| compound | space group | system | method | remark | result |
|---|---|---|---|---|---|
| Ba<sub>2</sub>CuO<sub>5</sub>C | I4/m | - | ML-r2SCAN and HSE06 | - | static dielectric constant 13.1 |
| Ga7AlP8 | F-43m | P on Al's site | ML-DD-RSH-CAM | further charges may be stable | (+/0) thermodynamic transition level above the valence band edge 1.43 eV |
| AlRhCoMg | F-43m | - | ML-r2SCAN | - | incompressibility 135 GPa |
| crystalline Ti3WC4 on amorphous ZrO2 with 4.5 O/nm² between them | - | - | ML-r2SCAN | a learned potential made the glass | work of separation W<sub>sep</sub> without relaxation 3.67 J/m2 |
| amorphous Mg55Fe45 oxynitride with 21% N | - | - | ML-r2SCAN+rVV10 | a learned potential made the glass | energy of formation ΔE<sub>f</sub> -2.05 eV atom⁻¹ |
| NbW4 | C2/m | (31-1) surface | ML-r2SCAN+rVV10 | - | WF 4.75 eV |
| junction between GaAsP (P fraction 0.125) and AlAs, strained to AlAs<sub>0.5625</sub>P<sub>0.4375</sub> (001) | - | - | ML-HSE06 with spin–orbit coupling | this method failed a lab check | CBM of the second layer relative to the first layer -0.19 eV |
| Cd(0001)/BaO-terminated BaZrO<sub>3</sub>(001) | - | - | ML-r2SCAN+rVV10 | this method failed a lab check | interface separation energy 0.60 J/m2 |
| InGe2TaO8 | I-4m2 | Ta migration by the vacancy mechanism, charge: 2, path: the easiest | ML-HSE06 on a learned potential's paths | - | migration barrier E<sub>m</sub> 3.13 eV |
| YFeGeO5 | C2/c | - | ML-r2SCAN | - | electronic dielectric permittivity ε<sub>el</sub> (r2SCAN meta-GGA) 4.38 |
| Al<sub>2</sub>Ni<sub>5</sub> | Ibam | (130) slab | ML-r2SCAN | - | E<sub>surf</sub> 2.16 J/m2 |
| a-SiO<sub>2</sub>–HfO<sub>2</sub>–P<sub>2</sub>O<sub>5</sub> (60.5 mol% SiO<sub>2</sub>, 36.9 mol% HfO<sub>2</sub>, 2.6 mol% P<sub>2</sub>O<sub>5</sub>) | - | - | ML-r2SCAN | a learned potential made the glass | static relative permittivity 7.03 |
| Co<sub>51</sub>Ta<sub>17</sub>B<sub>32</sub> metallic glass (at.%) | - | - | ML-r2SCAN | a learned potential made the glass; the modulus is about 15% above a fully relaxed glass's | Young's modulus E 226 GPa |
| Na<sub>2</sub>MnS<sub>2</sub>O<sub>8</sub> | C2/c | (100) slab | ML-r2SCAN+U+rVV10 | - | E<sub>vac</sub> − E<sub>VBM</sub> 5.92 eV |
| MgCd2Sn3Sb3N2 | C2 | - | ML-HSE06 | - | estimated band gap 0.00 eV |
| LaCeH2S2 | Cmmm | at 300 K | ML-r2SCAN+rVV10 | - | isotope-pure lattice thermal conductivity (LTC) 7.6 W m-1 K-1 |
| Ta<sub>5</sub>Si<sub>3</sub>/AlN(10-10) interface | - | - | ML-r2SCAN | - | areal energy density of the interface 2.68 J/m2 |
| HfLaF<sub>7</sub> | P2<sub>1</sub> | (10-2) slab | ML-r2SCAN | - | E<sub>surf</sub> 0.43 J/m2 |
| Zn<sub>5</sub>Al<sub>27</sub>Mg<sub>9</sub>Y<sub>15</sub> | Pmmm | - | ML-r2SCAN | - | incompressibility 71 GPa |
| a-Zr<sub>0.84</sub>Ti<sub>0.16</sub>O<sub>0.8</sub>N<sub>0.8</sub> | - | - | ML-r2SCAN+rVV10 | a learned potential made the glass | mass density ρ<sub>m</sub> 5.42 g/cm^3 |
| hexagonal BeO(11-20) on a cubic BAs(110) substrate | - | - | ML-r2SCAN+rVV10 with HSE06 band edges | - | VBM of the film relative to the substrate -4.34 eV |
| Mg2NiGa8 | P4/mmm | - | ML-r2SCAN | - | intraband plasma frequency 7.30 eV |
| BaZr0.5Ti0.5O3/CaHf0.5Sn0.5O3 on KNbO3(001) | - | - | an ML model of a dielectric-dependent hybrid with spin–orbit coupling | this method failed a lab check | CBM of the second layer relative to the first layer 2.04 eV |
| Cu(111)/C49-type TiSi<sub>2</sub>(111) | - | - | ML-r2SCAN+rVV10 | this method failed a lab check | interface separation energy 2.76 J/m2 |
| Fe(110)/C49-type TiSi<sub>2</sub>(001) | - | - | ML-r2SCAN+rVV10 | this method failed a lab check | interface separation energy 4.04 J/m2 |
| Au<sub>2</sub>Pd<sub>2</sub>Mn | C2/m | - | ML-r2SCAN | - | shear modulus G 47.8 GPa |
| Pnma PtGe(001) on I-42d AgAlSe2(103) | - | - | ML-r2SCAN+rVV10 | this method failed a lab check | work of separation per unit area 1.11 J/m2 |
| TiRh<sub>3</sub>/Si(110) interface, with segregated As | - | - | ML-r2SCAN with HSE06 band edges | this method failed a lab check | barrier height Φ<sub>Bn</sub> 0.54 eV |
| NiMg<sub>5</sub>Nd | Cmcm | (001) slab | an ML model of the study of adsorption in HSE06 (starting from r2SCAN's structures) | - | HSE06 adsorption energy of OH -1.74 eV |
| amorphous In82W15B3 oxide | - | - | ML-r2SCAN+rVV10 | a learned potential made the glass | mass density ρ<sub>m</sub> 6.89 g/cm^3 |
| CaAg<sub>2</sub>GeO<sub>4</sub> | I-4 | - | ML-HSE06 | - | ε<sub>∞</sub> 3.57 |
| a-Ta<sub>2</sub>O<sub>5</sub>–SrO–Nb<sub>2</sub>O<sub>5</sub> (54.2 mol% Ta<sub>2</sub>O<sub>5</sub>, 30.5 mol% SrO, 15.3 mol% Nb<sub>2</sub>O<sub>5</sub>) | - | - | ML-r2SCAN+rVV10 | a learned potential made the glass | Young's modulus E 78 GPa |